Learned estimates of DFT results for possibly hypothetical materials (not first-principles results)

Calculations on rhombohedral Sr3Mg7Ru2 (R-3m, rhombohedral) with ML-r2SCAN meta-GGA yield a plasma frequency of 3.05 eV. With ML-r2SCAN+rVV10, we obtain for a monoclinic CuNpCl6(310) slab (C2/m, monoclinic) a surface energy of 0.18 J/m2. Calculations on amorphous HfSiO4 with a Ta3Bi metal gate with ML-r2SCAN meta-GGA (remark: a learned potential made the glass; this method failed a lab check) yield an effective work function of 4.40 eV. With ML-r2SCAN+rVV10, we obtain for MgTiO3(10−14) covered by Pb(111) (remark: this method failed a lab check) a work of separation of 0.43 J/m².